Approximate values from a learned model for real and hypothetical materials (not simulated directly)

Si0.125Ge0.875/MgS on Ge(001) by ML-HSE06 + SOC (remark: this method failed a lab check) -> barrier height for holes going from Si0.125Ge0.875 to MgS 2.5 eV
In0.9375Al0.0625As0.875Sb0.125/AlSb interface, pseudomorphic on CdTe(001) by ML-HSE06 + SOC (remark: this method failed a lab check) -> barrier height for holes going from In0.9375Al0.0625As0.875Sb0.125 to AlSb 0.1 eV
CdS0.1875Se0.8125/MgSe0.3125Te0.6875 interface, pseudomorphic on GaSb(110) by ML-HSE06 + SOC (remark: this method failed a lab check) -> barrier height for holes going from CdS0.1875Se0.8125 to MgSe0.3125Te0.6875 -0.2 eV
In0.0625Al0.25Ga0.6875N/Al0.125Ga0.875N interface, pseudomorphic on GaN(0001) by ML-HSE06 + SOC (remark: this method failed a lab check) -> barrier height for holes going from In0.0625Al0.25Ga0.6875N to Al0.125Ga0.875N 0.0 eV
Si0.03125Ge0.96875/Si0.625Ge0.375 interface, pseudomorphic on InAs(001) by ML-HSE06 + SOC (remark: this method failed a lab check) -> barrier height for holes going from Si0.03125Ge0.96875 to Si0.625Ge0.375 0.3 eV
In0.8125Ga0.1875As0.0625P0.9375/In0.75Al0.1875Ga0.0625P interface, pseudomorphic on InP(110) by ML-HSE06 + SOC (remark: this method failed a lab check) -> barrier height for holes going from In0.8125Ga0.1875As0.0625P0.9375 to In0.75Al0.1875Ga0.0625P 0.1 eV
Si0.9375Ge0.03125Sn0.03125/Si0.59375Ge0.40625 interface, pseudomorphic on Si0.5Ge0.5(110) by ML-HSE06 + SOC (remark: this method failed a lab check) -> barrier height for holes going from Si0.9375Ge0.03125Sn0.03125 to Si0.59375Ge0.40625 -0.2 eV
In0.75Al0.25P/AlAs interface, pseudomorphic on GaP(001) by ML-HSE06 + SOC (remark: this method failed a lab check) -> barrier height for holes going from In0.75Al0.25P to AlAs 0.0 eV
Si0.40625Ge0.59375/AlSb0.375P0.625 interface, pseudomorphic on Ge0.9375Sn0.0625(001) by ML-HSE06 + SOC (remark: this method failed a lab check) -> barrier height for holes going from Si0.40625Ge0.59375 to AlSb0.375P0.625 0.6 eV
InP/MgSe on GaAs(001) by ML-HSE06 + SOC (remark: this method failed a lab check) -> barrier height for holes going from InP to MgSe 1.4 eV
InP/Zn0.375Cd0.125Mg0.5S interface, pseudomorphic on Hg0.25Cd0.75S(001) by ML-HSE06 + SOC (remark: this method failed a lab check) -> barrier height for holes going from InP to Zn0.375Cd0.125Mg0.5S 1.2 eV
In0.625Ga0.375P/AlP0.9375Sb0.0625 interface, pseudomorphic on AlP0.75Sb0.25(110) by ML-HSE06 + SOC (remark: this method failed a lab check) -> barrier height for holes going from In0.625Ga0.375P to AlP0.9375Sb0.0625 0.3 eV